These calculated values have been blurred a little, so none is exact

When a substitutional C impurity at the O site neighboring a substitutional La impurity at the Zr site (CO–LaZr) in HfZrO4 in Pc (ordered arrangement of the alloy atoms) is calculated with approximate HSE06 (remark: the host may rearrange around C_O–La_Zr(+5); C_O–La_Zr(+5) may not be converged; the host may rearrange around C_O–La_Zr(+3)), the transition level above valence band (+5/+3) is 3.03 eV.
We ran approximate HSE06 on C on O's site next to interstitial Cu in α-Al2O3 in R-3c (remark: a level of C_O–Cu_i may be missing) and found that its binding energy (positive if they attract) (C_O(0) + Cu_i(+1) → C_O–Cu_i(+1)) is 1.61 eV.
We ran approximate HSE06 on a substitutional Al impurity at the Hf site neighboring a substitutional Y impurity at the Hf site (AlHf–YHf) in o-HfO2 in Pca21 (remark: the host may rearrange around Al_Hf–Y_Hf(+2); the host may rearrange around Al_Hf–Y_Hf(+1)) and found that its transition level above valence band (+2/+1) is 0.71 eV.
We ran approximate HSE06 on Ga at a substitutional site neighboring an interstitial H atom (Ga_Si–H_i) in Si and found that its binding energy (positive if they attract) (Fermi level at the valence band's top) is 1.01 eV.
We ran approximate HSE06 on a substitutional Si impurity at the B site neighboring a substitutional Si impurity at the B site (SiB–SiB) in BN in F-43m and found that its binding energy (positive if they attract) (between neutral defects) is 2.28 eV.
We ran approximate HSE06 on a substitutional Ge impurity at the Ga site neighboring a substitutional In impurity at the Ga site (GeGa–InGa) in beta-Ga2O3 and found that its binding energy (positive if they attract) (between neutral defects) is 0.34 eV.
When a substitutional Ga impurity at the Cd site neighboring a missing Te atom (GaCd–VTe) in CdTe is calculated with approximate HSE06, the binding energy (positive if they attract) (between neutral defects) is 0.6 eV.
We ran approximate HSE06 on Mg at a substitutional site neighboring a C self-interstitial (Mg_C–C_i) in cubic diamond (C) (remark: Mg_C–C_i(+1) has rearranged away from the named sites) and found that its binding energy (positive if they attract) (Mg_C(+1) + C_i(0) → Mg_C–C_i(+1)) is 6.64 eV.
When a substitutional C impurity at the As site neighboring a substitutional Zn impurity at the Ga site (CAs–ZnGa) in CuAu-I ordered InGaAs2 in P-4m2 (ordered arrangement of the alloy atoms) is calculated with approximate HSE06 (remark: at or just beyond a band edge in HSE06), the transition level above valence band (-1/-2) is 0.05 eV.
We ran approximate HSE06 on a substitutional Be impurity at the Al site neighboring a substitutional Ge impurity at the Al site (BeAl–GeAl) in AlN and found that its binding energy (positive if they attract) (Be_Al(-1) + Ge_Al(-1) → Be_Al–Ge_Al(-2)) is 0.28 eV.
When a substitutional Sc impurity at the Mg site neighboring an interstitial H atom (Sc_Mg–H_i) in MgO is calculated with approximate HSE06 (remark: at or just beyond a band edge in HSE06), the transition level above valence band (0/-1) is 6.81 eV.
When C on S's site next to O on S's site in 2H-MoS2 in P63/mmc is calculated with approximate HSE06 (remark: C_S–O_S(-1) has its parts in two layers), the binding energy (positive if they attract) (C_S(-1) + O_S(0) → C_S–O_S(-1)) is 0.03 eV.
When a substitutional Ge impurity at the La site neighboring a substitutional Si impurity at the La site (GeLa–SiLa) in hexagonal La2O3 in P-3m1 is calculated with approximate HSE06, the transition level above valence band (0/-2) is 4.8 eV.
We ran approximate HSE06 on B on C's site next to vanadium (V, which isn't a vacancy) on Si's site in 4H-SiC in P63mc and found that its binding energy (positive if they attract) (B_C(-1) + vanadium_Si(0) → B_C–vanadium_Si(-1)) is 0.01 eV.
We ran approximate HSE06 on a substitutional As impurity at the Si site neighboring a substitutional Sn impurity at the Si site (AsSi–SnSi) in α-quartz SiO2 in P3221 (remark: the host may rearrange around As_Si–Sn_Si(-1)) and found that its transition level below conduction band (+1/-1) is 3.12 eV.
We ran approximate r2SCAN on vacancy-assisted diffusion of substitutional Ge on Ga sites in GaP (2- charge state) and found that its migration barrier (in all three dimensions) is 2.35 eV.
We ran approximate HSE06 on a substitutional Ca impurity at the Zr site neighboring a substitutional Ge impurity at the Zr site (CaZr–GeZr) in m-ZrO2 and found that its binding energy (positive if they attract) (Fermi level at mid-gap) is 0.41 eV.
When C migration by the vacancy mechanism in BeO in P63mc (wurtzite, on O's site, paired with a vacancy of O, charge -2) is calculated with approximate r2SCAN (remark: At the highest saddle the closed shell isn't the lowest electronic state), the migration barrier (within the (0 0 1) plane) is 5.55 eV.
We ran approximate HSE06 on a substitutional Al impurity at the Zn site neighboring a substitutional Sn impurity at the Zn site (AlZn–SnZn) in ZnO and found that its binding energy (positive if they attract) (Al_Zn(+1) + Sn_Zn(+2) → Al_Zn–Sn_Zn(+3)) is -1.07 eV.
When Ga on As's site next to a vacancy of As in zinc-blende GaAs in F-43m is calculated with approximate HSE06 (remark: Ga_As–v_As can rearrange into a lower defect; v_As can rearrange into a lower defect), the binding energy (positive if they attract) (Ga_As(0) + v_As(+1) → Ga_As–v_As(+1)) is 0.82 eV.
We ran approximate HSE06 on a substitutional P impurity at the Si site neighboring Si on the N site (PSi–SiN) in β-Si3N4 (remark: some electrons of P_Si–Si_N(-3) may be the host's own; some electrons of P_Si–Si_N(-4) may be the host's own; P_Si–Si_N(-4) may not be converged; P_Si–Si_N can rearrange into a lower defect; the host may rearrange around P_Si–Si_N(-4)) and found that its transition level above valence band (-3/-4) is 5.1 eV.
When Ru hopping between interstitial positions in α-quartz GeO2 (2+ charge state, unpaired electrons: 2) is calculated with approximate HSE06 (remark: If the spin changes on the way, to 4 unpaired electrons, the barrier in r2SCAN could be as low as 0.44 eV; If the spin changes on the way, to 4 unpaired electrons, the barrier in HSE06 could be as low as 0.42 eV), the migration barrier (along [0 0 1]) is 0.68 eV.
We ran approximate HSE06 on a substitutional La impurity at the Zr site neighboring a substitutional P impurity at the Si site (LaZr–PSi) in zircon (ZrSiO4) and found that its binding energy (positive if they attract) (La_Zr(-1) + P_Si(+1) → La_Zr–P_Si(0)) is 0.26 eV.
We ran approximate r2SCAN on C hopping between interstitial positions in rhombohedral LaAlO3 (4+ charge state) and found that its migration barrier (within the (0 0 1) plane) is 2.13 eV.